Estimates for ideal, clean interfaces

Within ML-estimated r2SCAN+rVV10, hexagonal Sm(0001)/hexagonal perovskite Ba5Ta4O15(0001) (remark: this method failed a lab check: work of separation) is found to have a work of separation W_sep of 1.55 J m⁻².
B2 TlCl(110)/cubic RbBr(100) was studied in ML-estimated r2SCAN+rVV10, where its work of separation W_sep equals 0.27 J m⁻².
hexagonal Ta3AlC2(0001)/cubic Li2S(110) was studied in ML-estimated r2SCAN+rVV10 (remark: this method failed a lab check: work of separation), where its work of separation W_sep equals 1.46 J m⁻².
I4/mmm NbPd3(112) on Pnma PdGe(011) was studied in ML-estimated r2SCAN+rVV10, where its work of separation W_sep equals 2.78 J m⁻².
cubic Fe4N(111)/rhombohedral CaMgC2O6(10-14) was studied in ML-estimated r2SCAN+rVV10 (remark: this method failed a lab check: work of separation), where its work of separation W_sep equals 0.82 J m⁻².
Within ML-estimated r2SCAN+rVV10, body-centered cubic Na(110)/orthorhombic perovskite SrNbO3(010) is found to have a work of separation W_sep of 0.6 J m⁻².
Within ML-estimated r2SCAN+rVV10, I4/mmm Sr4P2O(101) on R-3m KLaTe2(0001) is found to have a work of separation W_sep of 0.74 J m⁻².
Within ML-estimated r2SCAN+rVV10, Hf(0001)/LaOCl(001) (remark: this method failed a lab check: a work of adhesion's change between two substrates) is found to have a work of separation W_sep of 0.8 J m⁻².
Within ML-estimated r2SCAN+rVV10, orthorhombic HfSi2(010)/zinc-blende BN(110) (remark: this method failed a lab check: work of separation) is found to have a work of separation W_sep of 2.2 J m⁻².
rhombohedral KErS2(10-11)/trigonal MgI2(0001) was studied in ML-estimated r2SCAN+rVV10, where its work of separation W_sep equals 0.17 J m⁻².
AgMg(110)/MgTiO3(10−14) was studied in ML-estimated r2SCAN+rVV10 (remark: this method failed a lab check: a work of adhesion's change between two substrates), where its work of separation W_sep equals 0.82 J m⁻².
CsCl-type VTc(100)/tetragonal Nb4N5(001) was studied in ML-estimated r2SCAN+rVV10, where its work of separation W_sep equals 5.42 J m⁻².
Within ML-estimated r2SCAN+rVV10, Ni(111) on LiF(110) (rock salt structure) (remark: this method failed a lab check: a work of adhesion's change between two substrates) is found to have a work of separation W_sep of 0.65 J m⁻².
Within ML-estimated r2SCAN+rVV10, orthorhombic CsO(011)/scheelite-type CaZnF4(101) is found to have a work of separation W_sep of 0.56 J m⁻².
Within ML-estimated r2SCAN+rVV10, Rh(001)/TiC(001) (remark: this method has passed no lab check, and failed one on pairs that react) is found to have a work of separation W_sep of 3.8 J m⁻².
P6/mmm HfB2(10-11) on C2/m Ga2O3(100) was studied in ML-estimated r2SCAN+rVV10 (remark: this method failed a lab check: work of separation), where its work of separation W_sep equals 1.18 J m⁻².
monoclinic Ni3Sn4(001)/tetragonal FePt(001) was studied in ML-estimated r2SCAN+rVV10, where its work of separation W_sep equals 3.34 J m⁻².
Within ML-estimated r2SCAN+rVV10, orthorhombic YSi(010)/face-centered cubic Au(100) is found to have a work of separation W_sep of 2.84 J m⁻².
rhombohedral YOF(0001)/monoclinic LuNbO4(22-1) was studied in ML-estimated r2SCAN+rVV10, where its work of separation W_sep equals 1.35 J m⁻².
tetragonal Y2BiO2(101)/CrB-type TaB(010) was studied in ML-estimated r2SCAN+rVV10, where its work of separation W_sep equals 2.32 J m⁻².
Within ML-estimated r2SCAN+rVV10, P6/mmm FeSn(0001) on Fm-3m CaF2(111) (remark: this method failed a lab check: work of separation) is found to have a work of separation W_sep of 0.26 J m⁻².
hexagonal Nd(0001)/cubic TiN(100) was studied in ML-estimated r2SCAN+rVV10, where its work of separation W_sep equals 1.64 J m⁻².
Within ML-estimated r2SCAN+rVV10, Pm-3m Pd3Sn(111) on P63/mmc Os(0001) is found to have a work of separation W_sep of 3.98 J m⁻².
Within ML-estimated r2SCAN+rVV10, full-Heusler Co2MnAl(110)/body-centered cubic Na(110) is found to have a work of separation W_sep of 1.34 J m⁻².